Predictions of a model fitted to DFT for materials that may not exist (not calculations)

Task: estimate the ML model of the study of adsorption in HSE06 (starting from r2SCAN's structures) result for CAs(111) [Fm3̄m].
Answer: HSE06 adsorption energy of O 0.92 eV

Q: What does ML-r2SCAN+U give for BaYCrTcO₆ [P2₁]?
A: The modulus of rigidity is 87 GPa.

Q: What does ML-DFT-r2SCAN give for amorphous As9Se62S29 (remark: a learned potential made the glass)?
A: The static dielectric constant is 7.22.

Q: What does ML-DFT-r2SCAN give for Li₅Y₅Al₄Ru₂P₄N₂₀ [I4̄]?
A: The formation enthalpy is -1.20 eV/atom.

Task: estimate the ML-DFT-r2SCAN result for Hf₂TiO₆ [Pbcn] (remark: without LO-TO splitting).
Answer: maximum zone-center phonon frequency (no LO-TO splitting) 813 1/cm

Task: estimate the ML-r2SCAN+rVV10 result for CsSrAgBr4 [P21/m].
Answer: mh* 1.55 m0

Q: What does ML-DFT-r2SCAN give for non-crystalline La₀.₆₈Si₀.₃₂O₁.₅₁₅N₀.₀₉₇ (remark: a learned potential made the glass)?
A: The estimated band gap Eg including band-tail states is 3.76 eV.

Q: What does ML-DFT-r2SCAN give for LaNiPdAl(011̄8) [R3m]?
A: The electron work function is 3.44 eV.

Q: What does ML-DFT-r2SCAN give for 4H-SiC(0001) covered by TiSi?
A: The interface energy is 2.04 J m-2.

Q: What does ML-DFT-HSE06 give for Li2BiLuO4 [P21]?
A: The formation enthalpy is -2.20 eV/atom.

Q: What does ML-r2SCAN+rVV10 give for bilayer MoNCl3 (remark: this method failed a lab check)?
A: The W_sep is 0.161 J m-2.

Q: What does ML-r2SCAN+rVV10 give for Na₂MgGaO₄ [I4̄]?
A: The modulus of rigidity is 21.2 GPa.

Task: estimate the ML-r2SCAN+rVV10 result for AgInSi₂Sb₄(001) [I4̄2m].
Answer: surface energy σ 0.61 J m-2

Task: estimate the ML-r2SCAN with hybrid band edges result for the 4H-SiC/a-Hf₀.₈Mg₀.₂O₁.₈ interface (remark: a learned potential made the glass; this method failed a lab check).
Answer: Ec(Hf₀.₈Mg₀.₂O₁.₈) - Ec(4H-SiC) 0.90 eV

Task: estimate the ML-DFT-r2SCAN result for Sm₂Cr₂Si₃(201̄) [C2/m].
Answer: electron work function 2.91 eV

Q: What does ML-r2SCAN with HSE06 band edges give for PtCoO2 on GaN(10-10) (remark: this method failed a lab check)?
A: The Ec − EF at the interface is 1.47 eV.

Q: What does ML-DFT (LDA) give for Tm₄Hf₇V₃C₅N₁₂ [P3m1]?
A: The B0 is 246 GPa.

Task: estimate the ML model of the study of adsorption in HSE06 (starting from r2SCAN's structures) result for Lu₆Mg₆Zn₂Bi₄Pt(101̄) [C2/m].
Answer: E_ads of OH (HSE06) -2.17 eV

Task: estimate the ML-DFT-r2SCAN result for AgZn₂BS₄ [I4̄2m] (absolute temperature 300 K).
Answer: isotopically pure lattice thermal conductivity 4.5 W/m-K

Q: What does ML-DFT-r2SCAN give for K₂Ba₂Si₂O₇ [P3̄1m]?
A: The electron effective mass is 0.50 m0.

Task: estimate the ML-DFT-r2SCAN result for LiLaV₄SnC₂O₁₈ [Pmna].
Answer: electronic part of the relative permittivity at the r²SCAN level 3.68

Task: estimate the ML-r2SCAN+rVV10 result for Al₄C₂SeS [I422].
Answer: estimated Eg 1.76 eV

Task: estimate the ML-DFT-r2SCAN result for ScRhCu(110) [I4mm].
Answer: electron work function 4.00 eV

Q: What does an ML model of a dielectric-dependent hybrid + spin-orbit coupling give for the PbZrO₃–PbZrₓTi₁₋ₓO₃ (x = 0.5) heterointerface on BaTiO₃(001) (remark: this method failed a lab check)?
A: The Ev(PbZrO₃) - Ev(PbZr₀.₅Ti₀.₅O₃) is -0.06 eV.